We used a machine-learned model to estimate what the named method would give for every value below; these are not calculations or measurements. Some random noise has been added.

System: a pair of adjacent defects in fluorite CaF2 comprising one O atom in an interstitial position and substitutional Cl on the F site; functional: ML-HSE06; pair dissociation energy (energy needed to split the neutral pair into isolated neutral defects): about 0.8 eV.
Density functional theory with ML-HSE06 puts the pairwise binding energy for a complex of the Br_N substitutional defect and the Sb-on-N substitution at nearest-neighbour separation in bulk hexagonal BN (remark: all defects neutral) at 0.5 eV.
Here the trapping energy (energy released when the neutral cluster binds one more neutral interstitial) for the complex formed when a single S interstitial joins a vacancy with three Ge on neighbouring lattice sites in Si is given by ML-HSE06 as 4.7 eV.
Density functional theory with ML-HSE06 puts the neutral-pair binding energy (positive when the pair is more stable than its separate neutral parts) for the W monovacancy next to As on the S sublattice in bulk 2H-WS2 at 1.1 eV.
With the ML-r2SCAN functional, the interfacial segregation energy for interstitial Cr at the Si(001) face beneath a layer of VRh (remark: an idealized interface) works out to about -1.9 eV.
With the ML-HSE06 functional, the pair binding energy for the 1NN complex of one Mo atom in an interstitial position with one Al atom in an interstitial position in germanium (remark: all defects neutral) works out to 1.2 eV.
With ML-r2SCAN+rVV10, the relaxed work of separation for Cu(001) on Sr-ended cubic perovskite-type SrMoO3(001) with an amount of N equivalent to 0.62 ML between them (remark: this method has passed no lab check, and failed one on pairs that react) is 0.4 J/m².
Checked the ML-HSE06 pair dissociation energy (energy needed to split the neutral pair into isolated neutral defects) for silicon containing one Al atom in place of a host Si atom and substitutional Zr on the Si site as nearest neighbours and got about 0.6 eV.
ML-r2SCAN+rVV10 relaxed work of separation (impurity left on the energetically preferred surface) for Al(001) on B-ended AlB2(0001) (aluminium diboride structure) with 12.9 atoms of Zr per square nanometre between them (remark: this method has passed no lab check, and failed one on pairs that react): 3.54 J/m2.
